Approximate values: calculated results with some random noise added.

Here the binding energy E_b for neutral pair from neutral constituents (isolated defects minus complex) for C on Si's site next to interstitial N in diamond cubic Si (Fd-3m) is given by approximate hybrid DFT (HSE06) as about 0.98 eV.
If you need the work of interfacial separation for Cmcm MgTi2O5(110) on Pnma YScO3(110), approximate r2SCAN+rVV10 gives 1.6 J m⁻².
Entry for vacancy-mediated Zr diffusion on the Ni sublattice in Ni: approximate DFT (r2SCAN) E_form(vacancy) = 1.3 eV.
Result for a vacant O site paired with a Ti dopant on a Mg site in magnesium oxide MgO, approximate DFT (r2SCAN) level, trap level E_t − E_v (2+/+): 2.70 eV.
With the approximate hybrid DFT (HSE06) functional, the segregation energy E_seg from the Al0.25Ga0.75N interior for In substituting for Al or Ga at the Al0.25Ga0.75N/GaN(0001) interface (2D concentration of 2.85×10¹⁴ atoms per cm²) works out to 0.0 eV.
Turning to a film of IrSi3 on a-ZrO2 (remark: a learned potential made the glass), the approximate DFT (r2SCAN) unrelaxed work of separation amounts to about 2.08 J m⁻².
Turning to a cubic LaRu2 (111)/fcc Pd (111) stack, the approximate r2SCAN+rVV10 work of interfacial separation amounts to 3.4 J m⁻².
Checked the approximate r2SCAN+rVV10 work of interfacial separation for a trigonal Ge2Sb2Te5 (0001)/orthorhombic GeS (100) stack and got about 0.51 J m⁻².
The table lists the approximate r2SCAN+rVV10 unrelaxed work of separation W_sep for a NiSi2 (110) contact to ML PtSe2 as 0.8 J m⁻².
